# Output of a DFT surrogate

| formula | space group | method | atomization energy per atom with SOC [eV/atom] |
|---|---|---|---|
| Re2Ac3O10 | C2/m, no. 12 | ML-DFT (r2SCAN) | 6.43 |
| ZnPd2Ni8 | C2/m, no. 12 | ML-DFT (r2SCAN) | 4.25 |
| Pt3Y4 | R-3m, no. 166 | ML-DFT (r2SCAN) | 5.68 |
| BiHg2CsBr2Cl6 | P-1, no. 2 | ML-r²SCAN+rVV10 | 2.35 |
| AlLa3 | Immm, no. 71 | ML-DFT (r2SCAN) | 4.04 |
| CrTlTeO6 | P312, no. 149 | ML-DFT (r2SCAN) | 4.06 |
| ZnMgGeS4 | Pmn21, no. 31 | ML-r²SCAN+rVV10 | 3.72 |
| Ir9PdW2 | P4/mmm, no. 123 | ML-DFT (r2SCAN) | 6.66 |